Approximate values from a learned model

[ML-r2SCAN+U] Ba14Sr7Pu6MnO37 (I-4m2): bulk modulus = 92 GPa
[ML-DFT (r2SCAN)] In₁₃Pd₆Yb₂ (C2/m): bulk modulus = 84 GPa
[ML-DFT (r2SCAN)] F₆GaTi (R3̄): bulk modulus = 24.8 GPa
[ML-r2SCAN+U+rVV10] Mo₂S₈W (P1̄): bulk modulus = 43.1 GPa
[ML-r2SCAN+U] Ge₂O₃Sc₂Se₂ (Immm): bulk modulus = 90 GPa
[ML-DFT-PBEsol] Ba₈Pd (Fm3̄m): bulk modulus = 10.4 GPa
[ML-DFT (r2SCAN)] johachidolite (AlB₃CaO₇): bulk modulus = 199 GPa
[ML-DFT (r2SCAN)] BeCO₃ (P4₁22): bulk modulus = 59 GPa
[ML-r2SCAN+rVV10] Ag₂Be₂S₅Sn (C2): bulk modulus = 74 GPa
[ML-DFT (r2SCAN)] TiNi4Pd (F-43m): bulk modulus = 214 GPa
[ML-DFT (r2SCAN)] B₂K₂SSe₃ (P1): bulk modulus = 19.5 GPa
[ML-DFT (r2SCAN)] Cu₅NaO₉P₁₄Ti₁₆ (Cm): bulk modulus = 110 GPa
[ML-DFT (r2SCAN)] Y5Mn2Fe4Co2B6 (Cm): bulk modulus = 111 GPa
[ML-r2SCAN+rVV10] BiCdCuS₃ (C222₁): bulk modulus = 56 GPa
[ML-DFT (r2SCAN)] Co₂Ir₈La₂NiSn₃ (P3̄m1): bulk modulus = 182 GPa
[ML-DFT (r2SCAN)] Ag₂BiCuPd₂Rh₂ (Cm): bulk modulus = 149 GPa
[ML-r2SCAN+rVV10] I₉Pr₁₂Ru₄Se₃ (P2₁/m): bulk modulus = 31.9 GPa
[ML-DFT (r2SCAN)] B₁₆MoW₁₅ (C2): bulk modulus = 354 GPa
[ML-DFT (r2SCAN)] SrCa2SnRhAu2 (Fm-3m): bulk modulus = 61 GPa
[ML-DFT (r2SCAN)] Se6ZnBi2 (P-62m): bulk modulus = 34.6 GPa
[ML-DFT (r2SCAN)] Hf3Ti3C4Sb2 (P3m1): bulk modulus = 167 GPa
[ML-DFT (r2SCAN)] Ga₃Ta₁₀V₆Y₄ (Imm2): bulk modulus = 126 GPa
[ML-DFT (r2SCAN)] CoLaPd₃ (Cmmm): bulk modulus = 121 GPa
[ML-DFT (r2SCAN)] IrNi₄Rh₄ (I4/mmm): bulk modulus = 246 GPa